Estimates for ideal, clean interfaces

ML-predicted r2SCAN+rVV10 predicts that a TaIr3 (111) (Pm-3m)/LaCd (110) (Pm-3m) junction has a work of interfacial separation of 3.4 J/m^2.

ML-predicted r2SCAN+rVV10 predicts that an AuSn (0001) (P63/mmc)/B6P (10-11) (R-3m) junction (remark: this method failed a lab check: work of separation) has a work of interfacial separation of 2.44 J/m^2.

ML-predicted r2SCAN+rVV10 gives a LaOF (101) (P4/nmm)/Na2S (111) (Fm-3m) junction a work of interfacial separation of 0.41 J/m^2.

ML-predicted r2SCAN+rVV10 predicts that a RuB2 (110) (Pmmn)/GaP (110) (F-43m) junction (remark: this method failed a lab check: work of separation) has a work of interfacial separation of 2.19 J/m^2.

ML-predicted r2SCAN+rVV10 gives a Nb3Au (110) (Pm-3n)/ZrTe (10-11) (P-6m2) junction a work of interfacial separation of 3.13 J/m^2.

ML-predicted r2SCAN+rVV10 predicts that a TaN (10-10) (P-62m)/MoB2 (10-14) (R-3m) junction has a work of interfacial separation of 3.8 J/m^2.

ML-predicted r2SCAN+rVV10 gives a Pt (100) (Fm-3m)/Bi2TeO6 (110) (Cmce) junction (remark: this method failed a lab check: work of separation) a work of interfacial separation of 1.92 J/m^2.

ML-predicted r2SCAN+rVV10 predicts that a CaF2 (110) (Fm-3m)/RuS2 (100) (Pa-3) junction has a work of interfacial separation of 0.51 J/m^2.

ML-predicted r2SCAN+rVV10 predicts that a ThP (100) (Fm-3m)/TaB2 (10-11) (P6/mmm) junction has a work of interfacial separation of 2.32 J/m^2.

ML-predicted r2SCAN+rVV10 gives an AgGaS2 (101) (I-42d)/Rb2Te (110) (Fm-3m) junction a work of interfacial separation of 0.58 J/m^2.

ML-predicted r2SCAN+rVV10 predicts that Fm-3m ScSe(100) on Cmcm YSi(001) has a work of interfacial separation of 1.35 J/m^2.

ML-predicted r2SCAN+rVV10 predicts that an Y4C5 (010) (Pbam)/Sr3GaN3 (0001) (P63/m) junction (remark: this method failed a lab check: work of separation) has a work of interfacial separation of 1.92 J/m^2.

ML-predicted r2SCAN+rVV10 predicts that an In (110) (I4/mmm)/CdF2 (111) (Fm-3m) junction (remark: this method failed a lab check: work of separation) has a work of interfacial separation of 0.49 J/m^2.

ML-predicted r2SCAN+rVV10 predicts that a Nb (110) (Im-3m)/Cu3NbS4 (110) (P-43m) junction (remark: this method failed a lab check: work of separation) has a work of interfacial separation of 2.51 J/m^2.

ML-predicted r2SCAN+rVV10 predicts that a Bi (01-12) (R-3m)/Zn2PN3 (100) (Cmc21) junction (remark: this method failed a lab check: work of separation) has a work of interfacial separation of 0.53 J/m^2.

ML-predicted r2SCAN+rVV10 gives Immm Nb3B4(001) on Fd-3m ZnFe2O4(110) (remark: this method failed a lab check: work of separation) a work of interfacial separation of 2.54 J/m^2.

ML-predicted r2SCAN+rVV10 predicts that a Ta2AlC (0001) (P63/mmc)/Tl (10-11) (P63/mmc) junction has a work of interfacial separation of 2.32 J/m^2.

ML-predicted r2SCAN+rVV10 gives an In (101) (I4/mmm)/SiO2 (001) (I-42d) junction (remark: this method failed a lab check: work of separation) a work of interfacial separation of 1.26 J/m^2.

ML-predicted r2SCAN+rVV10 gives a GeTe (11-20) (R3m)/CsBr (110) (Pm-3m) junction a work of interfacial separation of 0.3 J/m^2.

ML-predicted r2SCAN+rVV10 predicts that a ZrSi2 (010) (Cmcm)/RuAl (111) (Pm-3m) junction has a work of interfacial separation of 5.31 J/m^2.

ML-predicted r2SCAN+rVV10 predicts that an Au (100) (Fm-3m)/In (110) (I4/mmm) junction has a work of interfacial separation of 2.15 J/m^2.

ML-predicted r2SCAN+rVV10 predicts that Cmce CoGe2(201) on P63/mmc Ta2AlC(0001) has a work of interfacial separation of 4.55 J/m^2.

ML-predicted r2SCAN+rVV10 predicts that a Ni3N (0001) (P6322)/TlErS2 (0001) (R-3m) junction (remark: this method failed a lab check: work of separation) has a work of interfacial separation of 0.92 J/m^2.

ML-predicted r2SCAN+rVV10 predicts that a LiF (100) (Fm-3m)/InGaAs2 (001) (P-4m2) [zincblende (100)] junction has a work of interfacial separation of 0.34 J/m^2.